These notes report only estimates from a machine-learned model of what the named methods would give, not calculations or measurements. Some random noise has been added.

As for substitutional Re on the Si site directly beside Hf on the Si sublattice in Si (Fd-3m) (remark: all defects neutral), the pair binding energy with ML-estimated HSE06 comes out at 1.8 eV.
The ML-estimated HSE06 number for the total complex binding energy (summed formation energies of the neutral constituents minus that of the neutral cluster) of the AlPV complex in germanium is 2.0 eV.
Density functional theory with ML-estimated HSE06 puts the trap binding energy (last interstitial only, all species neutral, positive if trapped) for the complex formed when an extra Hf atom between lattice sites joins a single Ge2V defect in Si at about 3.5 eV.
The table lists the ML-estimated HSE06 total binding energy for a vacancy decorated with one Al and one Ge on adjacent substitutional sites in Si (Fd-3m) (remark: all defects neutral) as about 2.3 eV.
For a system consisting of germanium containing an extra Ti atom between lattice sites attached to a complex of one vacancy and one S on adjoining lattice sites, the ML-estimated HSE06 attachment energy (one extra neutral interstitial joining a neutral cluster, positive if bound) is 3.8 eV.
Here the binding energy for F at a site normally held by Ge adjacent to a single Au interstitial in SiGe, ordered as zinc blende (the real alloy is random) (remark: all defects neutral) is given by ML-estimated HSE06 as 3.4 eV.
ML-estimated HSE06 predicts the pair stabilization energy (energy saved by combining two neutral defects into a neutral complex) for silicon containing Ag substituting for Si and an extra Co atom between lattice sites as nearest neighbours to be about 1.25 eV.
